Values estimated by a neural network for real and hypothetical materials (not first-principles results):

## chalcopyrite GaAlN2, point defect O_N
ML-HSE06 results
remark: further charges may be stable
charge-state transition level (0/+1) referenced to the VBM: 4.2 eV

## (11-26)-oriented ZnCdO2 surface [R-3m, No. 166], from the bulk band edges
ML-r2SCAN results
ionization potential: 5.3 eV

## crystalline InLaN2/HfO2 gate stack
ML-r2SCAN results
remark: a learned potential made the glass
W_sep (unrelaxed): 2.1 J/m²

## molybdenum diselenide (MoSe2) [P6_3/mmc, No. 194], point defect Mn_Mo
ML-r2SCAN+rVV10 with HSE06 band edges results
remark: further charges may be stable
charge-state transition level (0/+1) referenced to the VBM: 0.3 eV

## Nb0.7Hf0.3O2.35–4H-SiC interface
ML-r2SCAN with hybrid band edges results
remark: a learned potential made the glass; this method failed a lab check
conduction band offset (barrier for electrons): -0.1 eV

## non-crystalline (SiO2)0.796(La2O3)0.072(BaO)0.099(K2O)0.033
ML-r2SCAN+rVV10 results
remark: a learned potential made the glass
dens.: 3.3 g/cc

## (110)-oriented TiFe3 surface [Fm-3m, No. 225]
ML-r2SCAN+rVV10 results
WF: 4.6 eV

## film of AgLaOS(001) [P4/nmm] on GdAlO3(110) [Pnma]
ML-r2SCAN+rVV10 with HSE06 band edges results
remark: 4f levels left out
ΔEv (AgLaOS relative to GdAlO3): 2.4 eV